Ga2In5Mg12 (C2/m, monoclinic) by ML-r2SCAN meta-GGA → energy of cohesion 2.07 eV atom⁻¹
Ge4Mg2GaAl (R3m) by ML-r2SCAN meta-GGA → energy of cohesion 3.29 eV atom⁻¹
Co5Ta2Ti3Li3Ge5 (C2, monoclinic) by ML-r²SCAN+rVV10 → energy of cohesion 5.08 eV atom⁻¹
Be20H22Br2N2O2 (P-1, triclinic) by ML-r²SCAN+rVV10 → energy of cohesion 3.50 eV atom⁻¹
Rh3Ir2Sn3Al2Ca (P-3m1, trigonal) by ML-r2SCAN meta-GGA → energy of cohesion 5.19 eV atom⁻¹
V6BNi2 (P-62m, hexagonal) by ML-r2SCAN meta-GGA → energy of cohesion 5.06 eV atom⁻¹
SnGaMnLa2 (P4/mmm, tetragonal) by ML-r2SCAN meta-GGA → energy of cohesion 4.00 eV atom⁻¹
Rh7Al6Zr4Mg2 (P63/mcm, hexagonal) by ML-r2SCAN meta-GGA → energy of cohesion 5.38 eV atom⁻¹
ZnSr5 (P4/mmm, tetragonal) by ML-r2SCAN meta-GGA → energy of cohesion 1.79 eV atom⁻¹
Rh5Ni (Cmmm, orthorhombic) by ML-r2SCAN meta-GGA → energy of cohesion 5.28 eV atom⁻¹
Ir2GaRu5 (Amm2, orthorhombic) by ML-r2SCAN meta-GGA → energy of cohesion 6.20 eV atom⁻¹
CaAg2Bi2 (I4/mmm) by ML-r²SCAN+rVV10 → energy of cohesion 2.95 eV atom⁻¹
AlGe2N3 (Pca21, orthorhombic) by ML-r2SCAN meta-GGA → energy of cohesion 4.86 eV atom⁻¹
Nb2Cu4Al3C3 (C2/c) by ML-r2SCAN meta-GGA → energy of cohesion 5.46 eV atom⁻¹
V6Nb2InBa (Fm-3m, cubic) by ML-r2SCAN meta-GGA → energy of cohesion 4.44 eV atom⁻¹
AgCu2AsS4 (I-4, tetragonal) by ML-r²SCAN+rVV10 → energy of cohesion 3.56 eV atom⁻¹